Compound	Space group	Theory	Electron effective mass m* [mₑ]
CuY2AsSe2	I-4m2	ML-r2SCAN	0.37
CaMoPb2O8	Cm	ML-r2SCAN	0.54
LiNaTe	P4/nmm	ML-r²SCAN+rVV10	0.252
Tl₂Rb₃Br₅	C2/m	ML-r²SCAN+rVV10	0.65
K2Ni2(SO4)3	P213	ML-r²SCAN+U	35
La₃SbO₇	P1̄	ML-r2SCAN	0.78
Li2Ag2MgF6	C2/m	ML-r2SCAN	0.67
BiLiCs₂Br₆	P2₁2₁2	ML-r²SCAN+rVV10	0.91